Approximate values from a learned model for real and hypothetical materials (not simulated directly).

Calculations on Pd2Ni2CuZn10Al (space group I4/mmm) with ML-r2SCAN yield an unscreened plasma frequency of 5.95 eV.
With ML-r2SCAN, we obtain for Sr3La5Cu11Ag3 (space group F-43m) an unscreened plasma frequency of 2.29 eV.